Machine-learning estimates, not calculations

When TaS₂(0001) deposited on Ti₂InN(0001) is calculated with ML-predicted r2SCAN+rVV10, the work of separation is 3.14 J/m².